Estimated by a model fitted to DFT

According to ML-estimated r2SCAN+rVV10, YB2(10-11) [P6/mmm] on top of Ag2BaSnS4(001) [I222] (remark: this method failed a lab check: work of separation) has a W_sep of 2.23 J/m2.
At the ML-estimated r2SCAN+rVV10 level, In(001) [I4/mmm] on top of ZrO2(100) [Pca2_1] (remark: this method failed a lab check: work of separation) shows a W_sep of 0.42 J/m2.
According to ML-estimated r2SCAN+rVV10, NbP(101) [I4_1md] on top of KHgF3(110) [Pm-3m] (remark: this method failed a lab check: work of separation) has a W_sep of 2.46 J/m2.
According to ML-estimated r2SCAN+rVV10, W5Si3(110) [I4/mcm] on top of SmRh(111) [Pm-3m] has a W_sep of 3.86 J/m2.